Approximate values: calculated results with some random noise added.

Note on the complex formed by the hafnium vacancy and sulfur replacing oxygen in monoclinic HfO₂ (P2₁/c) (remark: S_O–v_Hf can rearrange into a lower defect): (2−/4−) CTL above the VBM with approximate PBE0 is 4.2 eV.
Modelling the complex formed by the nitrogen vacancy and the aluminum vacancy in wurtzite AlN with approximate r²SCAN, one finds that the (0/−) CTL above the VBM is about 1.90 eV.
Using approximate PBE0, we find that the (0/3−) CTL above the VBM for the complex formed by carbon replacing oxygen and aluminum replacing zirconium in HfZrO₄ (Pc, an ordered alloy) is 4.0 eV.
The approximate r²SCAN functional places the (+/0) CTL above the VBM for the complex formed by zirconium replacing aluminum and yttrium replacing aluminum in w-AlN at about 3.3 eV.
Within the approximate r²SCAN approximation, the (0/−) CTL above the VBM for the complex formed by oxygen replacing arsenic and magnesium replacing gallium in ZB GaAs takes the value about 0.69 eV.
Method: approximate r²SCAN; property: (+/0) CTL above the VBM; structure: the complex formed by the oxygen vacancy and phosphorus replacing germanium in α-quartz GeO₂ (remark: P_Ge–v_O(0) is lower with its parts further apart); value: 3.9 eV.
The predicted (3+/+) CTL above the VBM for F on O's site next to a vacancy of O in α-SnO (P4/nmm), using approximate HSE, is 0.22 eV.
Question: For fluorine replacing tellurium in zincblende CdTe, what is the (+/−) CTL above the VBM in approximate r²SCAN? Answer: 0.8 eV.
The approximate HSE (−/3−) CTL above the VBM for the complex formed by a hydrogen interstitial and carbon replacing oxygen in α-quartz SiO₂ (remark: the host may rearrange around C_O–H_i(-3); C_O–H_i(-3) may not be converged; at or just beyond a band edge in HSE06) is 7.91 eV.
As for the complex formed by silicon replacing hafnium and lutetium replacing hafnium in monoclinic HfO₂ (P2₁/c) (remark: some electrons of Lu_Hf–Si_Hf(-2) may be the host's own; some electrons of Lu_Hf–Si_Hf(-3) may be the host's own), the (2−/3−) CTL above the VBM with approximate PBE0 comes out at about 6.3 eV.
For Ba on Hf's site next to W on Hf's site in monoclinic HfO2 (P21/c) (remark: the host may rearrange around Ba_Hf–W_Hf(+2); the host may rearrange around Ba_Hf–W_Hf(+3)), approximate PBE0 gives the (3+/2+) CTL above the VBM as about 0.95 eV.
Checked the approximate PBE0 (−/2−) CTL above the VBM for Zr on Al's site next to a vacancy of N in wurtzite AlN (P63mc) and got 5.0 eV.
Note on the complex formed by the oxygen vacancy and aluminum replacing zinc in InGaZnO₄ (P2/m, an ordered alloy): (3+/+) CTL above the VBM with approximate r²SCAN is about 1.1 eV.
